Estimates from a network trained on simulations for known or invented materials (not first-principles results):

Calculations on Zr4PdAgTi2 (R-3m) with ML-r²SCAN yield an ε″ (interband, 5 eV) of 8.0.
Calculations on Ta12Sn3As (Pmmm) with ML-r²SCAN yield an ε″ (interband, 5 eV) of 12.
Calculations on Y3Ni2CuIn3 (P-62m) with ML-r²SCAN yield an ε″ (interband, 5 eV) of 6.4.
With ML-r²SCAN, we obtain for CoPdCu2 (R3m) an ε″ (interband, 5 eV) of 5.2.
Calculations on BaCaMg2Sn (P2/m) with ML-r²SCAN yield an ε″ (interband, 5 eV) of 3.6.
With ML-r²SCAN, we obtain for Ca2Al18CuSi5Ni6 (C2/m) an ε″ (interband, 5 eV) of 9.
Calculations on SiSn2Ge3Bi6 (I-42d) with ML-r2SCAN+rVV10 yield an ε″ (interband, 5 eV) of 6.5.
With ML-r²SCAN, we obtain for NbCu2Zn (P4/mmm) an ε″ (interband, 5 eV) of 9.
With ML-r²SCAN, we obtain for LaMgY2 (C2/c) an ε″ (interband, 5 eV) of 3.8.
With ML-r²SCAN, we obtain for Y6Pd5Zn (Immm) an ε″ (interband, 5 eV) of 10.
With ML-r²SCAN, we obtain for Pd4Ni3Au2 (C2/m) an ε″ (interband, 5 eV) of 5.2.
Calculations on Ti2AuGa (Fm-3m) with ML-r²SCAN yield an ε″ (interband, 5 eV) of 10.
With ML-r²SCAN, we obtain for Ca3Sc6SbPt3Se6 (Pm) an ε″ (interband, 5 eV) of 7.9.
With ML-r²SCAN, we obtain for Be4PdRu4Pt2Rh (P-1) an ε″ (interband, 5 eV) of 6.9.
With ML-r²SCAN, we obtain for La4Ni2N (I4/mmm) an ε″ (interband, 5 eV) of 5.8.
With ML-r²SCAN, we obtain for LiHf5Nb2B8AsC2 (P4/mmm) an ε″ (interband, 5 eV) of 9.
Calculations on Zn3Ga4GeP4N (Pm) with ML-r2SCAN+rVV10 yield an ε″ (interband, 5 eV) of 13.
Calculations on Y3Mn2Ni2Ag2 (C2/m) with ML-r²SCAN yield an ε″ (interband, 5 eV) of 5.1.
Calculations on V4Ga2WMo2 (P-1) with ML-r²SCAN yield an ε″ (interband, 5 eV) of 13.
With ML-r²SCAN, we obtain for Y2VFeSi2C (Cm) an ε″ (interband, 5 eV) of 8.5.
With ML-r²SCAN, we obtain for CaAg2Al5 (Immm) an ε″ (interband, 5 eV) of 3.3.
Calculations on MnIrPd (P4/nmm) with ML-r²SCAN yield an ε″ (interband, 5 eV) of 6.5.
With ML-r²SCAN, we obtain for Cu3Ge2Pd3 (P6/mmm) an ε″ (interband, 5 eV) of 7.6.
Calculations on DyRh2Pt2 (I4/mmm) with ML-r²SCAN yield an ε″ (interband, 5 eV) of 7.2.